Estimated by a model fitted to DFT

Fm-3m NaCl(100) on I4/mmm La2O2Te(102)
functional: surrogate r2SCAN+rVV10
ideal work of separation: 0.61 J m-2

cubic K2SnCl6(100)/monoclinic HfZrO4(001) [ferroelectric hafnia (100)] stack
functional: surrogate r2SCAN+rVV10
ideal work of separation: 0.37 J m-2